{"formula": "Al2As", "sg": "Fm-3m", "case": "(210) surface plane", "xc": "ML-r²SCAN", "surface energy [J/m²]": 0.4}
{"formula": "amorphous Hf0.74Al0.19Y0.07Ox", "xc": "ML-r2SCAN+rVV10", "remark": "a learned potential made the glass", "density [g cm⁻³]": 8.3}
{"formula": "CoSi2(111) contact to 1L-SnSe", "xc": "ML-r2SCAN+rVV10 with HSE06 band edges", "remark": "this method failed a lab check", "E_c − E_F at the interface [eV]": 1.0}
{"formula": "In0.1875Al0.3125Ga0.5Sb/In0.9375Ga0.0625As0.875Sb0.125 interface, coherently strained to (001)-oriented GaSb", "xc": "ML-HSE06 + SOC", "remark": "this method failed a lab check", "hole barrier from In0.1875Al0.3125Ga0.5Sb into In0.9375Ga0.0625As0.875Sb0.125 [eV]": 0.4}
{"formula": "IrPd2Zn3", "sg": "P4/mmm", "case": "(110) surface plane", "xc": "ML-GGA-PBEsol", "electron work function [eV]": 4.9}
{"formula": "LaNbGe3", "sg": "Pbam", "case": "(010) surface plane", "xc": "ML-r²SCAN", "surface energy [J/m²]": 1.1}
{"formula": "R-3 CaSnF6(01-12)/P6_3/mmc InSe(0001) heterostructure", "xc": "ML-r2SCAN+rVV10 with HSE06 band edges", "hole barrier from CaSnF6 into InSe [eV]": -5.6}
{"formula": "CZGS (Cu2ZnGeS4)", "sg": "I-4", "xc": "ML-r2SCAN, quasi-harmonic to first order", "r²SCAN orientation-averaged coefficient of linear thermal expansion at 300 K [10⁻⁶/K]": 10}
{"formula": "La2Cu4AuGe3", "sg": "P-4m2", "xc": "ML-r²SCAN", "bulk modulus B_0 [GPa]": 104}
{"formula": "cadmium disulfate (CdS2O7)", "sg": "P2_1/c", "case": "(011) surface plane", "xc": "ML-GGA-PBEsol", "valence band maximum below the vacuum level [eV]": 8.3}
{"formula": "CrAlGe", "sg": "F222", "case": "germanium vacancy migration, path: the easiest", "xc": "ML-r2SCAN on a learned potential's paths", "migration energy barrier [eV]": 0.5}
{"formula": "KBaPaS4", "sg": "I4mm", "xc": "ML-r²SCAN", "electron effective mass [m0]": 6}